Calculated results with some random noise added

When K_int in charge state +1 in WS2 (P63/mmc) (bulk 2H) is calculated with approximate HSE06 (remark: r2SCAN's barrier changed by -0.36 eV from the smaller supercell to the larger, so it may not be converged in the cell's size), the migration barrier (within the (0 0 1) plane) is 1.7 eV.

We ran approximate r2SCAN on interstitial Cl [+1] in ZnS (zinc-blende) and found that its migration barrier (in all three dimensions) is 0.42 eV.

When interstitial Si, q = +4 in monoclinic ZrO2 is calculated with approximate r2SCAN, the rate-limiting migration barrier (within the (1 0 0) plane) is 2.3 eV.

We ran approximate r2SCAN on interstitial B atoms [-1] in Si (diamond-cubic) and found that its activation energy for migration (in all three dimensions) is 0.81 eV.